Surrogate-model predictions

At the ML-estimated r2SCAN+rVV10 level, the interface between aluminum(001) and ditungsten carbide (111) (ζ-Fe2N structure) (remark: this method has passed no lab check, and failed one on pairs that react) shows an ideal work of separation (W_sep) of 3.21 J/m^2.
According to ML-estimated r2SCAN+rVV10, RbSmO2(0001) with an iridium monosilicide (010) overlayer (remark: this method failed a lab check: work of separation) has a separation work of 0.53 J/m^2.
According to ML-estimated r2SCAN+rVV10, RbHoO2(0001) with a Ba5Ta4O15(0001) overlayer has a separation work of 0.65 J/m^2.
At the ML-estimated r2SCAN+rVV10 level, F-43m LiAlSi(110) on I4/mmm La2O2Te(103) shows a separation work of 0.86 J/m^2.
According to ML-estimated r2SCAN+rVV10, Im-3m Na(110) on Pnma BaI2(100) (remark: this method failed a lab check: work of separation) has a separation work of 0.26 J/m^2.
At the ML-estimated r2SCAN+rVV10 level, P63/mmc PtSn(10-11) on P-3m1 SiTe2(10-10) shows a separation work of 1.63 J/m^2.
According to ML-estimated r2SCAN+rVV10, zirconium triselenide (001) with a Ti2AlC(0001) overlayer (remark: this method failed a lab check: work of separation) has a separation work of 3.13 J/m^2.
According to ML-estimated r2SCAN+rVV10, I4/mcm W5Si3(100) on Pa-3 MgTe2(100) (remark: this method failed a lab check: work of separation) has a separation work of 1.85 J/m^2.
According to ML-estimated r2SCAN+rVV10, magnesium silicide (110) with a Ga2AsP(100) [zincblende (110)] overlayer has a separation work of 1.18 J/m^2.
At the ML-estimated r2SCAN+rVV10 level, Ta2Se3(10-1) with a tantalum(110) overlayer shows a separation work of 2.07 J/m^2.
At the ML-estimated r2SCAN+rVV10 level, gadolinium scandate (001) with a SRO(100) overlayer (remark: this method failed a lab check: work of separation) shows a separation work of 3.73 J/m^2.
At the ML-estimated r2SCAN+rVV10 level, platinum(110) with a dicobalt silicide (100) overlayer shows a separation work of 4.38 J/m^2.
According to ML-estimated r2SCAN+rVV10, tantalum diantimonide (10-1) with a zirconium carbide (100) overlayer has a separation work of 1.24 J/m^2.
According to ML-estimated r2SCAN+rVV10, SrGa4(112) with a FeCo(110) overlayer has a separation work of 2.67 J/m^2.
At the ML-estimated r2SCAN+rVV10 level, silver(110) with a scandium antimonide (100) overlayer shows a separation work of 1.39 J/m^2.
According to ML-estimated r2SCAN+rVV10, platinum dioxide (100) with a zirconium oxysulfide (110) overlayer has a separation work of 1.99 J/m^2.
At the ML-estimated r2SCAN+rVV10 level, hexagonal cadmium sulfide (11-20) with a Ta5B6(010) overlayer (remark: this method failed a lab check: work of separation) shows a separation work of 1.28 J/m^2.
At the ML-estimated r2SCAN+rVV10 level, the interface between gold(111) and niobium pentoxide (110) (B-type pentoxide structure) (remark: this method failed a lab check: a work of adhesion's change between two substrates) shows an ideal work of separation (W_sep) of 0.68 J/m^2.
According to ML-estimated r2SCAN+rVV10, P4/mmm FePd(101) on I4/mmm Y2BiO2(001) has a separation work of 2.82 J/m^2.
According to ML-estimated r2SCAN+rVV10, pentavanadium trisilicide (100) with a nickel ditelluride (0001) overlayer has a separation work of 2.76 J/m^2.
According to ML-estimated r2SCAN+rVV10, terbium oxytelluride (102) with a molybdenum trioxide (100) overlayer has a separation work of 1.1 J/m^2.
According to ML-estimated r2SCAN+rVV10, cubic cadmium selenide (100) with a platinum manganese (001) overlayer (remark: this method failed a lab check: work of separation) has a separation work of 1.79 J/m^2.
At the ML-estimated r2SCAN+rVV10 level, hafnium tritelluride (001) with a CuAu3(100) overlayer shows a separation work of 1.19 J/m^2.
According to ML-estimated r2SCAN+rVV10, magnesium germanium phosphide (001) with a cubic germanium telluride (110) overlayer has a separation work of 0.86 J/m^2.
According to ML-estimated r2SCAN+rVV10, strontium titanate (100) with a ZrPtGe(001) overlayer (remark: this method failed a lab check: work of separation) has a separation work of 1.59 J/m^2.
At the ML-estimated r2SCAN+rVV10 level, Pm-3m HoMg(100) on Pnma Co2Si(001) shows a separation work of 3.65 J/m^2.
According to ML-estimated r2SCAN+rVV10, orthorhombic barium titanate (100) with a tungsten carbide (10-10) overlayer (remark: this method failed a lab check: work of separation) has a separation work of 1.43 J/m^2.
At the ML-estimated r2SCAN+rVV10 level, cadmium(10-10) with a copper disulfide (110) overlayer shows a separation work of 1.03 J/m^2.
According to ML-estimated r2SCAN+rVV10, HfRu(110) with a titanium monosilicide (001) overlayer has a separation work of 3.48 J/m^2.
According to ML-estimated r2SCAN+rVV10, tungsten carbide (11-20) with a Mo3B2(100) overlayer has a separation work of 5.2 J/m^2.
According to ML-estimated r2SCAN+rVV10, P63/mmc Zr(10-10) on Pnma Cr3C(010) has a separation work of 4.69 J/m^2.
At the ML-estimated r2SCAN+rVV10 level, barium sulfide (100) with a niobium(100) overlayer (remark: this method failed a lab check: work of separation) shows a separation work of 1.13 J/m^2.